Within ML-r2SCAN meta-GGA, ordered HgTe₀.₈S₀.₂ in #160 is found to have a phonon-limited resistivity at 300 K of 102 μΩ cm.

AgV2B6 in Cmmm was studied in ML-r2SCAN meta-GGA, where its phonon-limited resistivity at 300 K equals 21 μΩ cm.

Nb₄W₃ in #166 was studied in ML-DFT (PBEsol), where its phonon-limited resistivity at 300 K equals 8 μΩ cm.

Within ML-DFT (PBEsol), Hf9Sc3Ta3TiGe20 in P-6m2 is found to have a phonon-limited resistivity at 300 K of 44 μΩ cm.

Co2Nd2Si3 in Cmcm was studied in ML-r2SCAN meta-GGA, where its phonon-limited resistivity at 300 K equals 85 μΩ cm.

Within ML-DFT (PBEsol), CoZnB in #5 is found to have a phonon-limited resistivity at 300 K of 39 μΩ cm.

Within ML-r2SCAN meta-GGA, Hf₅ZrNbSi₃N₂ in #225 is found to have a phonon-limited resistivity at 300 K of 91 μΩ cm.

Y2RhGe in P31 was studied in ML-r2SCAN meta-GGA, where its phonon-limited resistivity at 300 K equals 180 μΩ cm.

Within ML-r2SCAN meta-GGA, Ti₂SnC in #194 is found to have a phonon-limited resistivity at 300 K of 14 μΩ cm.

Within ML-r2SCAN meta-GGA, Y₉Ti₈Zn₄Pd₁₂ in #71 is found to have a phonon-limited resistivity at 300 K of 140 μΩ cm.

Within ML-r2SCAN meta-GGA, Hf6Co16Ge7 in C2/m is found to have a phonon-limited resistivity at 300 K of 119 μΩ cm.

In₄Te₃ in #166 was studied in ML-r2SCAN meta-GGA, where its phonon-limited resistivity at 300 K equals 43 μΩ cm.

Within ML-r2SCAN meta-GGA, K₂Hg₇ in #164 is found to have a phonon-limited resistivity at 300 K of 62 μΩ cm.

Hf₂Zn₂TcIr₇ in #225 was studied in ML-PBEsol with spin–orbit coupling, where its phonon-limited resistivity at 300 K equals 38 μΩ cm.

AgPd₃S₄ in #223 was studied in ML-r2SCAN meta-GGA, where its phonon-limited resistivity at 300 K equals 80 μΩ cm.

Within ML-r2SCAN meta-GGA, SrZn2Al3 in P6/mmm is found to have a phonon-limited resistivity at 300 K of 12 μΩ cm.